compound, space group, system, method, remark, result
RhSi on GaAs(110), -, -, ML-DFT-r2SCAN, -, interface energy 1.26 J/m^2
AgAl2CsGe12, "Amm2, orthorhombic", -, ML-r2SCAN+rVV10, -, rigidity modulus 40.6 GPa
N2O7Si(101), "P-1, triclinic", -, ML-DFT-r2SCAN, -, IP 8.43 eV
AlFrO8Se2, "P-3, trigonal", -, ML-DFT-r2SCAN, -, effective mass of holes 4.3 m₀
a-In2O3-SnO2-ZnO (molar ratio 28.2:48.7:23.1), -, -, ML-DFT-r2SCAN, a learned potential made the glass, static dielectric constant 15.5
Cs2Cu3GaS4, "Ibam, orthorhombic", calcium substitutional on cesium (CaCs), ML-r2SCAN with HSE06 band edges, further charges may be stable, charge-state transition level (0/-1) referenced to the VBM 2.38 eV
Ca6GaSc2Si8Zn3, "P2, monoclinic", -, ML-DFT-PBEsol, -, bulk elastic modulus 66 GPa
AlAsO4, "P2_1/c, monoclinic", "neutral oxygen vacancy (VO), O-rich growth conditions", ML-DFT-r2SCAN, -, defect formation energy 2.84 eV
Ga4O7Sr(10-10), "P6_3/m, hexagonal", from the bulk band edges, ML-DFT-r2SCAN, -, IP 6.77 eV
CuGeNiRh, "R3m, rhombohedral", -, ML-DFT-r2SCAN, -, ħω_p 5.37 eV
Ca5NiO6(101), "C2/m, monoclinic", -, ML-r2SCAN+rVV10, -, E_surf 0.94 J/m^2
ordered HfGe0.25Si0.75, "Pmm2, orthorhombic", -, ML-DFT-r2SCAN, -, formation energy per atom -0.80 eV per atom
O4SnTi, "I4_1md, tetragonal", niobium substitutional on titanium (NbTi), ML-r2SCAN with HSE06 band edges, further charges may be stable, charge-state transition level (+1/0) referenced to the VBM 3.04 eV
BaCoIr6La8O26, "P3, trigonal", -, ML-DFT-r2SCAN, -, formation energy per atom -2.40 eV per atom
Ag2Cl2H2I2N3, "Imma, orthorhombic", -, ML-DFT-r2SCAN, -, formation energy per atom -0.15 eV per atom
As4InLaMg3(101), "Pnma, orthorhombic", -, ML-r2SCAN+rVV10, -, E_surf 0.79 J/m^2
GaSn3Sr3, "C2/m, monoclinic", -, ML-DFT-r2SCAN, -, predicted energy gap 0.00 eV
As13O33Rb, "P1, triclinic", -, ML-DFT-r2SCAN, -, formation energy per atom -1.26 eV per atom
lanthanum(111)/Si-terminated pentatungsten trisilicide (110) (W5Si3 type) interface, -, -, ML-r2SCAN+rVV10, this method failed a lab check, work of separation W_sep 2.92 J/m^2
amorphous Zn51In21Hf20Sn8 oxide, -, -, ML-r2SCAN+rVV10, a learned potential made the glass, volumetric mass density 6.96 g/cm³
InK2O6Pu, "C2/c, monoclinic", -, ML-DFT-HSE06, -, electronic part of the relative permittivity (εel) 4.13
NNbSc, "P4/nmm, tetragonal", -, ML-DFT-r2SCAN, without LO-TO splitting, highest-frequency Γ mode without LO–TO splitting 555 cm-1
LiInTe2, I-42d, "(001) surface, from the bulk band edges", ML-DFT-HSE06, -, IP 6.15 eV
Dy5GaS9, P-1, Nb on Dy's site, ML-DFT-HSE06, further charges may be stable; 4f levels left out, charge-state transition level (+1/0) referenced to the VBM 1.48 eV